Approximate values: calculated results with some random noise added.

Approximate HSE06 + SOC band offset CBM(In0.5Al0.5As0.625Sb0.375) − CBM(In0.75Ga0.25As) for the InxGa1−xAs (x = 0.75)–In0.5Al0.5As0.625Sb0.375 heterointerface on GaSb(110): 0.95 eV.
Applied to the Nb–vacancy pair moving on the Sn sublattice in tin(IV) oxide (SnO2) (P4_2/mnm, rutile, -3 charge state), approximate DFT-HSE06 gives the migration barrier along [0 0 1] as about 3.46 eV.
Checked the approximate DFT-HSE06 binding energy E_b (N_{O}^× + Si_{Ga}^• → (N_{O}-Si_{Ga})^•, positive = bound) for the N–Si complex (NO–SiGa) in β-gallium sesquioxide and got about -0.2 eV.
For Be in place of Si at the interface of GaP on Si(001) (1.69×10¹⁴ per cm²), the approximate DFT-HSE06 E_seg (from bulk Si) is about -1.2 eV.
Entry for the N–vacancy pair moving on the O sublattice in lithium metatantalate (LiTaO3) (R3c, rhombohedral, +1 charge state): approximate DFT-HSE06 energy barrier for migration within the (0 0 1) plane = about 1.86 eV.
The approximate DFT-r2SCAN result for the site energy w.r.t. the main interface site (substituting for Ga, 4th In0.5Ga0.5P atomic layer) of an interfacial Mg impurity occupying the Al, Ga or In site in the In0.5Al0.5P-on-In0.5Ga0.5P(001) heterostructure (impurity sheet density 1.55×10¹⁴ cm⁻²) is 0.0 eV.
For the work per unit area to separate the interface into two free surfaces of Cu3VS4(100) [P-43m] on a KPrO2(10-14) [R-3m] substrate, approximate r2SCAN+rVV10 yields 1.3 J/m^2.
The approximate r2SCAN with HSE06 band edges Schottky barrier height for holes for the V3Pd/InAs(001) contact (remark: this method failed its lab check) is about 0.5 eV.
